Machine-learning estimates, not calculations

surrogate HSE06 predicts that interstitial Be in the first coordination shell of an extra Mn atom between lattice sites in theta-Al2O3 (remark: shallow levels aren't counted) has a transition level for +3/+2 relative to the VBM of 3.11 eV. ML-HSE06 predicts that a complex of the V_Si defect and a single Ag atom replacing Si at nearest-neighbour separation in silicon (remark: shallow levels aren't counted) has a thermodynamic -1/-2 level above the valence band of 1.1 eV. ML-estimated HSE06 predicts that a complex of lithium in place of one aluminum atom and an extra, interstitial nitrogen atom in wurtzite AlN (P63mc) (remark: shallow levels aren't counted) has a ε(+3/+2) above the valence band maximum of 0.12 eV. estimated HSE06 predicts that a P_C substitution next to a Ni_i interstitial in diamond (remark: shallow levels aren't counted) has a thermodynamic charge transition level (0/-1) from the valence band of 4.42 eV. ML-estimated HSE06 gives the Al_Hf-O_i complex in polar orthorhombic HfO2 (Pca21) (remark: shallow levels aren't counted) a position of the 0/-1 level above the VBM of 1.43 eV. ML-HSE06 predicts that N replacing an O atom beside Cl replacing an O atom in wurtzite BeO (P63mc) (remark: shallow levels aren't counted) has a ε(+2/+1) referenced to the valence band edge of 0.91 eV. ML-HSE06 gives interstitial Co next to interstitial O in cubic Y2O3 (Ia-3) (remark: shallow levels aren't counted) a transition level above valence band (0/-1) of 3.09 eV. ML-HSE06 predicts that a nearest-neighbor pair of molybdenum at a gallium site and calcium in place of one gallium atom in β-Ga2O3 (remark: shallow levels aren't counted) has a +2/+1 level relative to the VBM of 1.76 eV. surrogate HSE06 predicts that Si at a site normally held by B immediately neighbouring an interstitial Li atom in hexagonal BN (remark: shallow levels aren't counted) has a transition level above valence band (+1/0) of 2.53 eV. ML-estimated HSE06 gives a nearest-neighbor pair of a vacant oxygen site and scandium replacing a zinc atom in wurtzite ZnO (remark: shallow levels aren't counted) a ε(+3/+1) referenced to the valence band edge of 1.19 eV. ML-predicted HSE06 predicts that the Ti-on-Mo substitution paired with the Ag-on-Mo substitution at nearest-neighbour distance in 2H-MoS2 (remark: shallow levels aren't counted) has a thermodynamic -1/-2 level above the valence band of 0.76 eV. ML-estimated HSE06 predicts that a nearest-neighbor pair of Te substituting for O and Li substituting for Ge in rutile GeO2 (P42/mnm) (remark: shallow levels aren't counted) has a transition level above valence band (+5/+4) of 0.31 eV. estimated HSE06 predicts that the B_Zr-Be_Hf pair in HfZrO4 (Pc) (an ordered alloy) (remark: shallow levels aren't counted) has a ε(+1/0) referenced to the valence band edge of 0.98 eV. surrogate HSE06 predicts that Sn on Si's site next to a vacancy of O in α-quartz SiO2 (remark: shallow levels aren't counted) has a position of the -1/-2 level above the VBM of 7.49 eV. ML-HSE06 predicts that the nearest-neighbour pair of substitutional Nb on the Ga site and O at a site normally held by As in zinc-blende GaAs (remark: shallow levels aren't counted) has a transition level above valence band (+1/-1) of 0.97 eV. surrogate HSE06 gives Ca on the Ga site next to interstitial Ni in wurtzite GaN (remark: shallow levels aren't counted) a position of the 0/-1 level above the VBM of 2.45 eV.